ML-r²SCAN+rVV10 predicts that monolayer GaSe contacted by Ti2CCl2 has a unrelaxed work of separation of 0.23 J/m².
ML-r2SCAN predicts that amorphous Hf-Mg-Ti-O (cation ratio Hf:Mg:Ti = 75:14:11) (remark: a learned potential made the glass) has a static dielectric constant of 19.3.
ML-HSE06 with spin–orbit coupling predicts that the GeSn (Sn content 12.5%)/GaAs heterojunction (substrate: Ge(001)) (remark: this method failed a lab check) has an electron barrier from the first layer into the second of 0.08 eV.
ML-r²SCAN+rVV10 predicts that Na3ReTe3As3O20 (P2_1) has a bulk modulus of 67 GPa.
ML-r2SCAN gives skutterudite PrRu4As12 a plasma frequency of 1.65 eV.
ML-r2SCAN gives the Ra2SrZnRuO6 (001) surface (P2_1) (from the bulk band edges) an ionization energy of 2.33 eV.
ML-r2SCAN predicts that LuAu (Pm-3m) has an estimated band gap of 0.00 eV.
ML-r²SCAN+rVV10 predicts that amorphous Zr50Hf41La9 oxide (remark: a learned potential made the glass) has a Young's modulus of 135 GPa.
ML-r2SCAN predicts that FeRu4Ga3 (I4/mmm) has a plasma frequency of 4.00 eV.
ML-r2SCAN predicts that an amorphous SiO2–HfO2 dielectric stack incorporating a layer of Gd–Sm–O with cation fractions of 75% Gd and 25% Sm (remark: a learned potential made the glass; this method failed a lab check; the HfO2 is largely crystalline) has a threshold shift of -0.461 V.
ML-r2SCAN gives Ca(H2PO2)2 (C2/c) a shear modulus of 11.1 GPa.
ML-r²SCAN+rVV10 with HSE06 band edges gives an O-for-P substitution in SiP2 (Pbam) (remark: further charges may be stable) a transition level above valence band (0/-1) of 1.51 eV.
ML-HSE06 predicts that C36H38Br4O2 (C2) has an estimated band gap of 3.86 eV.
ML-r²SCAN with HSE06's shift gives amorphous Si43B32Zn25 oxynitride with 15% N (remark: a learned potential made the glass; this method failed a lab check) an estimated Tauc gap of 4.93 eV.
ML-r2SCAN gives Li2TeO4 (R-3c) a bulk modulus of 87 GPa.
ML-r2SCAN gives Ru3Mg (P4_2/mcm) a bulk modulus of 191 GPa.
ML-r²SCAN+rVV10 with HSE06 band edges predicts that Pm-3m BaSnO3(100) covered by Pnnm CaCl2(010) has a valence offset (film less substrate) of 0.14 eV.
ML-r2SCAN predicts that the (010) surface of Ce3CrN6 (Cmc21) (from the bulk band edges) has an ionization energy of 4.68 eV.
ML-r²SCAN+rVV10 with HSE06 band edges predicts that Ge on Sb's site in Ba3Sr3Sb2N2 (P63/mmc) (remark: further charges may be stable) has a transition level above valence band (0/-1) of 0.47 eV.
ML-r²SCAN+U predicts that Tm2Co(BO3)2 (C2/m) has a formation energy of -2.99 eV/atom.
ML-r²SCAN+rVV10 gives NaCuAl2Te4 (Pc) (remark: without LO-TO splitting) a highest zone-center phonon frequency of 331 cm-1.
ML-HSE06 on a learned potential's paths gives Ba migration by the vacancy mechanism in Ba11Sn3O17 (Pca21) (charge: 2, path: the easiest) a migration barrier of 1.07 eV.
ML-r²SCAN+rVV10 with HSE06 band edges gives Pm-3m SrTiO3(110) covered by P6_3/mmc Ru(10-11) (remark: this method failed a lab check) an electron barrier of 0.23 eV.
ML-r²SCAN+U gives MnAl2Sb2(AsO4)6 (P2_12_12_1) (remark: without LO-TO splitting) a highest zone-center phonon frequency of 1051 cm-1.